Q: What does ML-HSE give for Li2HoYTe4(10-12) [No. 164] (from the bulk band edges) (remark: 4f levels left out)?
A: The ionization potential is 5.2 eV.

Task: estimate the ML-HSE06+SOC result for InGaP (In content 56.25%)/ZnMgSe (Zn content 87.5%) on GaAs(001) (remark: this method failed a lab check).
Answer: electron barrier from the first layer into the second 0.0 eV

Q: What does ML-r2SCAN+rVV10 give for C24H42As2Cl2Tc [No. 2]?
A: The mean electron effective mass is 22 electron masses.

Q: What does ML-HSE give for LiInS2 [P63mc]?
A: The predicted band gap is 2.8 eV.

Q: What does ML-r²SCAN give for a-Ga–As–Se (31 at.% Ga, 34 at.% As and 35 at.% Se) (remark: a learned potential made the glass)?
A: The static dielectric constant is 13.

Q: What does ML-r²SCAN give for a dilute Al impurity in magnesium metal (Mg) [No. 194]?
A: The heat of solution from its element is 0.0 eV.

Task: estimate the ML-RPBE result for MgScS2(0001) [No. 166].
Answer: adsorption energy of O by RPBE -1.6 eV

Task: estimate the ML-r²SCAN result for TiSnO4(100) [No. 65] (from the bulk band edges).
Answer: ionization potential 7.9 eV

Task: estimate the ML-r²SCAN result for amorphous As35P8Si8Te49 (remark: a learned potential made the glass).
Answer: static dielectric constant 20

Task: estimate the ML-r2SCAN+rVV10 result for a-Si-Y-B-O-N (cation ratio Si:Y:B = 75:13:12, N/(N+O) = 0.2) (remark: a learned potential made the glass).
Answer: density 2.8 g/cm³

Task: estimate the ML-r²SCAN result for Fe3Ag [No. 221].
Answer: bulk modulus 147 GPa

Q: What does ML-r2SCAN with HSE06's shift give for a-Si-B-O-N (cation ratio Si:B = 56:44, N/(N+O) = 0.43) (remark: a learned potential made the glass; this method failed a lab check)?
A: The predicted Tauc gap is 5.2 eV.